Surrogate-model predictions

According to surrogate r2SCAN, Co on interstitial sites carrying total charge +2 in wurtzite AlN has an energy barrier for diffusion (excluding formation) of 1.63 eV.

At the ML-HSE06 level, Be on the Ga site next to Re at a Ga site in zinc-blende GaP (F-43m) shows a binding energy for Be_Ga(-1) + Re_Ga(0) → Be_Ga–Re_Ga(-1) of 0.06 eV.

At the ML-predicted HSE06 level, Na on Zn's site next to interstitial Ni in wurtzite ZnO (P63mc) shows a fixed-charge binding energy for Na_Zn(-1) + Ni_i(+1) → Na_Zn–Ni_i(0) of 0.88 eV.

According to ML-predicted HSE06, a C_N substitution next to a Ta atom occupying a Ga site in wurtzite GaN (P63mc) (remark: shallow levels aren't counted) has a +1/0 level relative to the VBM of 3.15 eV.

According to ML-HSE06, the nearest-neighbour configuration of an extra Mn atom between lattice sites and Zr at a site normally held by Hf in monoclinic HfO2 (remark: shallow levels aren't counted) has a +3/+2 transition level relative to the CBM (downward) of 3.71 eV.

According to ML-estimated HSE06, the Cl_C-Pt_C pair in 4H-SiC (P63mc) (remark: shallow levels aren't counted) has a +3/+2 thermodynamic level (from VBM) of 1.2 eV.

At the estimated HSE06 level, a Li interstitial next to a Li atom at an interstitial site in theta-Al2O3 shows a complex binding energy for total charge 0 of 1.51 eV.

According to ML-estimated HSE06, the As_O-F_i pair in monoclinic ZrO2 (remark: shallow levels aren't counted) has a thermodynamic charge transition level (+4/+2) from the valence band of 1.99 eV.

At the surrogate HSE06 level, the Mg_Si-Ti_Hf pair in zircon-type HfSiO4 shows an association energy for Mg_Si(-2) + Ti_Hf(-1) → Mg_Si–Ti_Hf(-3) of -0.51 eV.

According to surrogate HSE06, the nearest-neighbour configuration of substitutional Mg on the W site and the Na_i defect in 2H-WS2 (P63/mmc) (remark: shallow levels aren't counted) has a (0/-1) level measured from the valence band maximum of 0.15 eV.

At the ML-predicted HSE06 level, the Nb_Ga-Nb_Ga complex in monoclinic Ga2O3 shows a stabilization energy of the pair in Nb_Ga(+2) + Nb_Ga(+2) → Nb_Ga–Nb_Ga(+4) of -1.2 eV.

According to ML-predicted HSE06, a Ca_In substitution next to Cu replacing an In atom in cubic In2O3 has a binding energy with the Fermi level at the host's own trapped hole's level of 0.64 eV.